Every entry in this file is a machine-learned estimate of what the listed functional would return, not a calculated or measured result. Some random noise has been added.

Estimated r2SCAN+rVV10 | the W(110)/C-ended ζ-Fe2N-type W2C(110) interface after the addition of S at a dose of 1.4e15 cm^-2 (remark: this method has passed no lab check, and failed one on pairs that react) | work of separation (relaxed, with the impurity staying on whichever surface gives the lower energy) | 1.4 J/m2
The estimated HSE06 number for the binding energy (neutral pair relative to its separate neutral parts, positive if bound) of Zn at a site normally held by Hf directly beside one vanadium atom in an interstitial position in hafnon, HfSiO4 is about 7.18 eV.
For Ba occupying one Mo site in the first coordination shell of Li occupying one Mo site in bulk 2H-MoS2 (remark: all defects neutral), estimated HSE06 gives the pair binding energy as about 1.3 eV.
The estimated r2SCAN best-site segregation energy (interface minus semiconductor interior) for an extra Pt atom between lattice sites at the boundary between Ge(111) and a film of Hf5Ge3 (remark: an idealized interface) is -2.22 eV.
